Neural-network predictions for known or invented materials (not calculations):

## film of amorphous FeTaO4 on Ge7Sn
ML-r²SCAN with hybrid band edges results
remark: a learned potential made the glass; this method failed a lab check
electron barrier: 2.05 eV

## film of amorphous Al0.6Nb0.4O1.9 on ML MoS2
ML-r²SCAN with hybrid band edges results
remark: a learned potential made the glass; this method failed a lab check
electron barrier: 1.14 eV

## film of amorphous Ba0.6Ti0.4O1.4 on GaAs
ML-r²SCAN with hybrid band edges results
remark: a learned potential made the glass; this method failed a lab check
electron barrier: 1.91 eV

## amorphous Y0.6Ca0.4O1.3 on 4H-SiC
ML-r²SCAN with hybrid band edges results
remark: a learned potential made the glass; this method failed a lab check
electron barrier: -0.31 eV

## film of amorphous Si0.4Hf0.6O2 on ML MoS2
ML-r²SCAN with hybrid band edges results
remark: a learned potential made the glass; this method failed a lab check
electron barrier: 2.45 eV

## film of amorphous Al0.7In0.3O1.09N0.27 on Ga2AsSb
ML-r²SCAN with hybrid band edges results
remark: a learned potential made the glass; this method failed a lab check
electron barrier: 0.68 eV

## amorphous Al0.5Si0.5O0.39N0.91 on 3C-SiC
ML-r²SCAN with hybrid band edges results
remark: a learned potential made the glass; this method failed a lab check
electron barrier: 2.43 eV

## film of amorphous AlN0.14O1.29 on GaSb
ML-r²SCAN with hybrid band edges results
remark: a learned potential made the glass; this method failed a lab check
electron barrier: 2.18 eV

## amorphous Al0.5Zn0.5Te0.76N0.33 on GaN
ML-r²SCAN with hybrid band edges results
remark: a learned potential made the glass; this method failed a lab check
electron barrier: 1.09 eV

## film of amorphous Sc2Ti2O7 on 4H-SiC
ML-r²SCAN with hybrid band edges results
remark: a learned potential made the glass; this method failed a lab check
electron barrier: -0.20 eV

## film of amorphous Ge0.9Ti0.1O1.22N0.52 on GaN
ML-r²SCAN with hybrid band edges results
remark: a learned potential made the glass; this method failed a lab check
electron barrier: 0.88 eV

## amorphous Ta0.6Dy0.4O2.1 on 4H-SiC
ML-r²SCAN with hybrid band edges results
remark: a learned potential made the glass; this method failed a lab check; 4f levels left out
electron barrier: 0.31 eV

## film of amorphous Y0.9Si0.1O1.55 on ML MoS2
ML-r²SCAN with hybrid band edges results
remark: a learned potential made the glass; this method failed a lab check
electron barrier: 3.51 eV

## film of amorphous Sm2S3 on GaN
ML-r²SCAN with hybrid band edges results
remark: a learned potential made the glass; this method failed a lab check; 4f levels left out
electron barrier: 0.74 eV

## film of amorphous GeO2 on ML MoTe2
ML-r²SCAN with hybrid band edges results
remark: a learned potential made the glass; this method failed a lab check
electron barrier: 0.13 eV

## amorphous La0.5Si0.5O1.5N0.17 on SiGe3
ML-r²SCAN with hybrid band edges results
remark: a learned potential made the glass; this method failed a lab check
electron barrier: 2.92 eV